Estimates, from a fitted model

For each compound: ML-estimated lattice constant c [Å]; ML-estimated fusion temperature [K]; ML-estimated thermal conductivity [W/(m K)]; ML-estimated thermal expansion coefficient [10⁻⁶/K]
BiSF (P4/nmm) 9.0 940 1.25 19.0
Y10Mo8O3 (P6/mmm) 6.4 1714 5.3 9.3
ZnCu2Sn0.84Ge0.16Se4 (I-4) 11.2 1129 3.26 9.5
W3BiS6 (P6_322) 14.6 1574 6.2 8.5
Nd7P10I (P-31m) 8.6 1807 1.69 12.3
Ti0.1Ta0.9S2 (R3m) 22.3 1593 5.1 11.2
Ba2.94Sr0.06P2O8 (R-3m) 21.8 1846 2.41 15.3
Cs3Lu0.24Sb1.76Br9 (P-3m1) 9.7 983 0.297 34.9
CuGdSb2 (P4/nmm) 9.5 1403 18.2 15.2
Pr2Fe13.8Zr3.2 (R-3m) 13.6 1595 9.5 10.6
Li1.57Al0.98Si0.43Ga0.014 (P4/nmm) 8.2 1034 7.8 21.7
CsMgP (P6_3/mmc) 8.4 1278 2.64 21.5
B2MoN2 (P4/mbm) 7.7 2056 49.9 4.7
LiNd2Ge2 (P4/mbm) 4.85 1692 4.09 13.9
La8H15C3ClO25 (P6_3) 5.3 1182 1.50 16.1
AlCr2Sn (P6_3/mmc) 6.9 1248 5.4 14.4
La0.96Zn0.04Fe1.8As2 (I4/mmm) 12.6 1623 2.28 16.2
Pb6.92Sr0.08ClF6 (P-6) 7.7 752 7.0 26.4
K3Si2Mo3O13 (P-62c) 7.4 1209 2.45 15.0
LiZnAgF6 (P-31c) 8.4 746 2.23 19.9
YFe2Os2 (I4/mmm) 8.9 2014 11.4 8.2
Li2Ni14B (P42/mnm) 4.50 1422 45.2 12.7
Zr6ZnBi2 (P-62m) 3.99 1855 9.4 10.0
TmSc3B4O12 (R32) 10.0 1805 7.2 4.3